# A fitted model's guesses

ML-r2SCAN meta-GGA run on AgY(SeO4)2 (C2/m), at 300 K finished: frequency below which heat is carried (90%) = 283 cm-1
ML-r2SCAN+rVV10 run on K2CdZr3S8 (R3m) finished: formation energy with spin-orbit coupling = -1.63 eV/atom
ML-r2SCAN meta-GGA run on Y2Al2ScSi (Amm2) finished: formation energy with spin-orbit coupling = -0.62 eV/atom
ML-r2SCAN+rVV10 run on Sc3AsSe6 (C2/c), at a temperature of 300 K finished: median lifetime (heat carriers) = 9.0 ps
ML-r2SCAN meta-GGA run on HYOS (P4/nmm) finished: density = 3.96 g/cm³
ML-r2SCAN+rVV10 run on Ag2BrCl4 (C2/m) finished: density = 4.12 g/cm³
ML-r2SCAN meta-GGA run on La3GaC (Pm-3m) finished: absorption of a small sphere in water (700 to 1350 nm) = 5.48 μm²/μm³
ML-r2SCAN meta-GGA run on Cu18MnIn9Ga7HfO36 (P3m1) finished: largest atomic moment = 3.9 μB
ML-r2SCAN meta-GGA run on YGeTe (P4/nmm) finished: volume = 25.4 Å³/atom
ML-r2SCAN meta-GGA run on MoIr5 (P2/m) finished: elastic constant (C12) = 220 GPa
ML-r2SCAN meta-GGA run on ZrSc3Mn2Fe6 (P31m) finished: lowest plasma frequency = 1.65 eV
ML-r2SCAN+rVV10 shifted to the HSE06 gap run on Fr2CsBr2Cl (P-1) finished: direct absorption at 589 nm = 0.0 per μm
ML-r2SCAN meta-GGA run on Sc2RhGa (Fm-3m) finished: states at Fermi level = 0.517 per eV per atom
ML-r2SCAN and r2SCAN+rVV10 run on ZnInAlS4 (I-4) finished: electronic polarisability = 21.6 Å³ per formula unit
ML-r2SCAN meta-GGA run on LiLa3Y2Mn (Imm2) finished: resistivity times mean free path along best axis = 26.6 ×10⁻¹⁶ Ω m²
ML-r2SCAN meta-GGA run on LaYGa2 (Amm2) finished: highest plasma frequency = 2.95 eV
ML-r2SCAN meta-GGA run on HfSr6Au5 (Cmmm) finished: interband ε2 (1 eV) = 26.3
ML-r2SCAN+rVV10 run on Tl2Mn2SbS6 (P-3m1) finished: states at Fermi level with spin-orbit coupling = 0.266 per eV per atom
ML-r2SCAN+rVV10 shifted to the HSE06 gap run on C10H18N4O6 (P-1) finished: refractive index at 589 nm = 1.67
ML-r2SCAN with HSE06 band edges run on ZrNi contact to InGaAs2(110) (remark: this method failed a lab check) finished: hole barrier = 0.66 eV
ML-r2SCAN meta-GGA run on Nb6CO3N2 (C2/m) finished: width of hyperbolic range = 0.115 eV
ML-r2SCAN meta-GGA run on Mg3Ru2Ge (P4/mmm) finished: reflectance (633 nm) = 62.5 %
ML-r2SCAN meta-GGA run on La3Al2Si4 (C2/m) finished: absorption of a small sphere in water (400 to 700 nm) = 16.8 μm²/μm³
ML-r2SCAN+U run on GeMnSc2O6 (P2_1/c) finished: predicted gap slope with log volume = 2.73 eV